Surrogate-model predictions

{"formula": "wurtzite GaN", "case": "As_N-Si_N pair", "xc": "estimated HSE06", "reaction energy gain for As_N(+1) + Si_N(+1) → As_N–Si_N(+2) [eV]": 1.33}
{"formula": "4H-SiC", "case": "Cd replacing a Si atom next to a P atom occupying a Si site", "xc": "ML-HSE06", "energy gain upon Cd_Si(-1) + P_Si(+1) → Cd_Si–P_Si(0) [eV]": 0.66}
{"formula": "silicon", "case": "Pd_Si-Se_Si complex", "xc": "surrogate HSE06", "binding energy (positive if they attract) (between neutral defects) [eV]": 1.53}
{"formula": "monoclinic HfO2", "case": "single Se atom replacing O as a nearest neighbour of Ba on the Hf sublattice", "xc": "ML-HSE06", "pair binding energy (Ba_Hf(-2) + Se_O(0) → Ba_Hf–Se_O(-2)) [eV]": 0.62}
{"formula": "alpha-Al2O3", "sg": "R-3c", "case": "As_Al substitutional defect next to a single Y atom replacing Al", "xc": "ML-predicted HSE06", "neutral complex dissociation energy [eV]": 0.22}
{"formula": "monoclinic ZrO2", "case": "F_O-O_i pair", "xc": "estimated HSE06", "binding energy (positive if they attract) (F_O(+1) + O_i(+1) → F_O–O_i(+2)) [eV]": -0.15}